Estimated by a model fitted to DFT

Q: What does ML-estimated r2SCAN+rVV10 give for I4/mcm Co2B(110) on P-6m2 WC(10-10)?
A: The work of separation is 5.33 J/m².

Task: estimate the ML-estimated r2SCAN+rVV10 result for an AlB2 (10-12)/Ti2C (110) junction.
Answer: work of separation 4.18 J/m²

Q: What does ML-estimated r2SCAN+rVV10 give for a TiC (100)/Hf2S (0001) junction?
A: The work of separation is 3.78 J/m².

Task: estimate the ML-estimated r2SCAN+rVV10 result for a Li (100)/Ni2Ge (001) junction.
Answer: work of separation 2.47 J/m²

Q: What does ML-estimated r2SCAN+rVV10 give for Pm-3m LaB6(111) on Pm-3m NdB6(111)?
A: The work of separation is 2.98 J/m².

Task: estimate the ML-estimated r2SCAN+rVV10 result for Os (0001)/MgF2 (101) (rutile structure) (remark: this method failed a lab check: a work of adhesion's change between two substrates).
Answer: work of separation 0.71 J/m²

Task: estimate the ML-estimated r2SCAN+rVV10 result for a Ti5Al2C3 (0001)/Rb2S (110) junction (remark: this method failed a lab check: work of separation).
Answer: work of separation 1.08 J/m²

Q: What does ML-estimated r2SCAN+rVV10 give for a NiSi2 (110)/OsAl2 (001) junction (remark: this method failed a lab check: work of separation)?
A: The work of separation is 2.31 J/m².

Q: What does ML-estimated r2SCAN+rVV10 give for a Li (111)/TiAl (001) junction?
A: The work of separation is 2.28 J/m².

Q: What does ML-estimated r2SCAN+rVV10 give for Fm-3m GdSb(100) on Pnnm NiSb2(110)?
A: The work of separation is 1.54 J/m².

Q: What does ML-estimated r2SCAN+rVV10 give for Pm-3m YPd3(100) on I-42d AgInTe2(001) (remark: this method failed a lab check: work of separation)?
A: The work of separation is 2.19 J/m².